Estimates for ideal, clean interfaces

Crystal & Method & Remark & Work of separation [J/m²] \\
\hline
Mg(0001)/sinoite-type Si$_2$N$_2$O(110) stack & ML-predicted r2SCAN+rVV10 & this method failed its lab check & 1.61 \\
Pd(100) on top of IrO$_2$(100) & ML-predicted r2SCAN+rVV10 & - & 2.42 \\
LaMg$_3$(110) on top of Ta$_6$S(10$\bar{1}$) & ML-predicted r2SCAN+rVV10 & - & 2.55 \\
MnPt(110) on top of Zr$_2$Se(100) & ML-predicted r2SCAN+rVV10 & - & 2.53 \\
Cu$_3$TaSe$_4$(110) on top of AlF$_3$(11$\bar{2}$0) & ML-predicted r2SCAN+rVV10 & - & 0.4 \\
HoAs(100) on top of NiSi(001) & ML-predicted r2SCAN+rVV10 & - & 1.69 \\
LuIr$_2$(110) on top of Pd$_4$Se(100) & ML-predicted r2SCAN+rVV10 & - & 3.91 \\
Nb(110)/Si-terminated caesium chloride-type RuSi(111) stack & ML-predicted r2SCAN+rVV10 & this method has passed no lab check, and failed one on pairs that react & 4.05 \\